Learned estimates of DFT results for known or invented materials (not simulated directly)

| Compound | Symmetry | System | Theory | Remark | Result |
|---|---|---|---|---|---|
| TlO(OH) | P21/c | (100) surface | ML-r2SCAN+rVV10 | - | γ_surf 0.71 J/m2 |
| BiSbTe3 homobilayer | - | - | ML-r2SCAN+rVV10 | this method failed a lab check | energy per unit area required to separate the layers 0.308 J/m2 |
| Be5In2Te8 | I-4m2 | - | ML-r2SCAN+rVV10 | - | isotropic average of the lattice thermal conductivity tensor at 300 K without isotopic disorder (phonon Boltzmann equation, r2SCAN meta-GGA) 8.0 W/m·K |
| K3TaSe4 | Pnma | carriers: holes | ML-HSE06 with spin-orbit coupling where it matters, averaged at 300 K, over all directions | - | direction-averaged hole mass from HSE06 1.76 m0 |
| ZnTiO3(10−14)–Ir(111) interface | - | - | ML-r2SCAN+rVV10 with HSE06 band edges | - | n-type Schottky barrier 1.84 eV |
| CaCuMn2O6 | C2/m | - | ML-r2SCAN+U | - | electron band mass 4.7 m0 |
| Ga7BO12 | P-1 | B and Ga on each other's sites, charge: 0 | ML-r²SCAN | - | total energy change on exchanging the positions of two nearby atoms 0.72 eV |
| (310) OP3 surface | Im-3 | from the bulk band edges | ML-HSE06 | - | ionization potential 5.65 eV |
| non-crystalline Ge0.25Sb0.31Se0.27S0.17 | - | - | ML-r2SCAN+rVV10 | a learned potential made the glass | Young's modulus E 26.8 GPa |
| Ni(111) on Nb-ended NbB2(0001) (aluminium diboride structure) | - | - | ML-r2SCAN+rVV10 | this method failed a lab check | reversible work per unit area to separate the interface into two free surfaces 5.42 J/m2 |
| MgZnO2 | R-3m | single Mg ↔ Zn site swap, charge: 0 | ML-r²SCAN | - | total energy change on exchanging the positions of two nearby atoms -0.04 eV |
| AlTlIn4CuAgSe9 | P-42m | - | ML-r2SCAN+rVV10 | without LO-TO splitting | highest optical phonon frequency at Γ 337 cm⁻¹ |